Estimates from a network trained on simulations for known or invented materials (not first-principles results)

When TaVMoRu in P4mm is calculated with ML-DFT-PBEsol, the electron-phonon resistivity at 300 K is 13 uOhm cm.
When Zr4Ti2Pd3 in P3m1 is calculated with ML-PBEsol+SOC, the electron-phonon resistivity at 300 K is 119 uOhm cm.
We ran ML-PBEsol+SOC on rock-salt PaP and found that its electron-phonon resistivity at 300 K is 15 uOhm cm.
We ran ML-DFT-r2SCAN on ordered Mg0.5Zn0.5Au in P-6m2 and found that its electron-phonon resistivity at 300 K is 8 uOhm cm.